Estimated by a model fitted to DFT

When TiTe2(0001) grown on NbIr3(100) is calculated with estimated r2SCAN+rVV10, the W_sep is 2.04 J m⁻². We ran estimated r2SCAN+rVV10 on the interface between Pt(111) and sinoite-type Si2N2O(110) (remark: this method failed its lab check) and found that its W_sep is 1.93 J m⁻².